Rough figures, taken from calculations and perturbed at random.

[approximate r²SCAN] The E_seg,min for the W host with Ti solute at T = 800 K is -0.2 eV.
Q: What is the approximate r²SCAN E_seg,min for the Au host with Sr solute at T = 600 K? A: about -1.64 eV.
The approximate r²SCAN result for the E_seg,min of the Co host with Hg solute at T = 400 K is about -1.58 eV.
In approximate r²SCAN, the E_seg,min associated with the Ir host with Y solute at T = 450 K is about -1.69 eV.
Q: What is the approximate r²SCAN E_seg,min for the Al host with Pt solute at T = 500 K? A: -0.65 eV.
Note on the Co host with Ge solute at T = 700 K: E_seg,min with approximate r²SCAN is -0.38 eV.
System: the W host with Ba solute at T = 450 K; functional: approximate r²SCAN; E_seg,min: about -3.9 eV.
Next is the Ti host with O solute at T = 700 K, where approximate r²SCAN puts the E_seg,min at about 0.00 eV.
The value we adopt for the approximate r²SCAN E_seg,min of H in Au at 500 K is about -0.02 eV.
In approximate r²SCAN, the E_seg,min associated with the Ni host with Cr solute at T = 650 K is 0.21 eV.
The approximate r²SCAN functional places the E_seg,min for Zn in Co at 550 K at -0.04 eV.
If you need the E_seg,min for the Al host with Mg solute at T = 850 K, approximate r²SCAN gives -0.60 eV.
For reference, the approximate r²SCAN E_seg,min for the Ni host with Au solute at T = 400 K is about -1.1 eV.
The approximate r²SCAN prediction for the E_seg,min of Na solute in hcp Co at 600 K is -0.8 eV.
Our approximate r²SCAN estimate of the E_seg,min for the W host with C solute at T = 700 K is -3.60 eV.
Here the E_seg,min for the Al host with N solute at T = 700 K is given by approximate r²SCAN as -0.6 eV.
The approximate r²SCAN result for the E_seg,min of Mo in Pt at 700 K is -0.21 eV.
